ML estimates for real and hypothetical materials

We ran ML-r2SCAN on the Ag-Pt-Ga compound Ag7Pt2Ga2 in Imm2 and found that its ε2^inter(5 eV) is 4.86. We ran ML-r2SCAN on the Al-Ag compound Al2Ag in Cmcm and found that its ε2^inter(5 eV) is 2.35. We ran ML-r2SCAN on the Y-Ag-Sn compound YAgSn in P21/m and found that its ε2^inter(5 eV) is 7.41. We ran ML-r2SCAN on TiIrPt in Cmcm and found that its ε2^inter(5 eV) is 10.5. When V8Ni2SnAs6 (vanadium nickel tin arsenide) in I-42m is calculated with ML-r2SCAN, the ε2^inter(5 eV) is 10.5. When Ni5Ir2Zn in P4/mmm is calculated with ML-r2SCAN, the ε2^inter(5 eV) is 5.79. We ran ML-r2SCAN+rVV10 on the Sr-Pd-Ag-Bi compound Sr2PdAg3Bi4 in R-3 and found that its ε2^inter(5 eV) is 6.04. When the Ti-Ga-Ir-Pd compound Ti16Ga3Ir12Pd in P1 is calculated with ML-r2SCAN, the ε2^inter(5 eV) is 14.0.